Estimated by a model fitted to DFT

We ran surrogate r²SCAN+rVV10 on nickel(111) in contact with boron nitride (0001) (layered boron nitride structure) (remark: this method failed its lab check) and found that its work of separation is 0.4 J/m².
We ran surrogate r²SCAN+rVV10 on tetragonal Nb₄N₅(001) on top of NaCl-type ThGe(100) and found that its work of separation is 1.5 J/m².
We ran surrogate r²SCAN+rVV10 on cubic calcium sulfide (100) on top of defect chalcopyrite zinc aluminum selenide (001) and found that its work of separation is 0.8 J/m².
We ran surrogate r²SCAN+rVV10 on monoclinic indium tantalate (010) on top of α-CdP₂(010) and found that its work of separation is 0.7 J/m².
When hexagonal nickel nitride (0001) on top of cubic lead selenide (111) is calculated with surrogate r²SCAN+rVV10 (remark: this method failed a lab check: work of separation), the work of separation is 1.1 J/m².
When hexagonal scandium diboride (11-20) on top of tetragonal HgCdTe₂(100) [zincblende (110)] is calculated with surrogate r²SCAN+rVV10 (remark: this method failed a lab check: work of separation), the work of separation is 1.5 J/m².
We ran surrogate r²SCAN+rVV10 on rhombohedral LaCuO₃(11-20) on top of orthorhombic perovskite sodium magnesium fluoride (010) (remark: this method failed a lab check: work of separation) and found that its work of separation is 0.8 J/m².
We ran surrogate r²SCAN+rVV10 on Ir(111) on Ti2N(111) (anti-rutile structure) (remark: this method has passed no lab check, and failed one on pairs that react) and found that its work of separation is 4.5 J/m².
When orthorhombic platinum silicide (101) on top of cubic lithium sulfide (111) is calculated with surrogate r²SCAN+rVV10 (remark: this method failed a lab check: work of separation), the work of separation is 0.8 J/m².
We ran surrogate r²SCAN+rVV10 on orthorhombic nickel germanide (101) on top of spinel magnesium scandium sulfide (110) (remark: this method failed a lab check: work of separation) and found that its work of separation is 1.1 J/m².
When cubic lithium telluride (110) on top of orthorhombic antimony trisulfide (100) is calculated with surrogate r²SCAN+rVV10, the work of separation is 0.3 J/m².
When Sr(111) on C-ended Ti3AlC(111) (antiperovskite structure) is calculated with surrogate r²SCAN+rVV10 (remark: this method has passed no lab check, and failed one on pairs that react), the work of separation is 2.2 J/m².
When tetragonal Zr₂Ni(110) on top of cubic silicon(111) is calculated with surrogate r²SCAN+rVV10 (remark: this method failed a lab check: work of separation), the work of separation is 3.9 J/m².
We ran surrogate r²SCAN+rVV10 on CsCl-type NdZn(100) on top of hexagonal gallium nitride (10-10) (remark: this method failed a lab check: work of separation) and found that its work of separation is 2.4 J/m².
When Ce(111) on Al-ended Ti2AlN(0001) (211 MAX structure) is calculated with surrogate r²SCAN+rVV10 (remark: this method has passed no lab check, and failed one on pairs that react), the work of separation is 2.5 J/m².
We ran surrogate r²SCAN+rVV10 on hexagonal nickel antimonide (0001) on top of hexagonal Hf₅Si₃(0001) and found that its work of separation is 4.1 J/m².